Estimated by a model fitted to DFT

ML-predicted r2SCAN+rVV10 gives hexagonal ZnO(0001)A covered by cubic ZrO2(111) a work per unit area to separate the interface into two free surfaces of 1.98 J/m².

ML-predicted r2SCAN+rVV10 predicts that orthorhombic Sr2Ta2O7(010) covered by cubic CsH(110) has a work per unit area to separate the interface into two free surfaces of 0.61 J/m².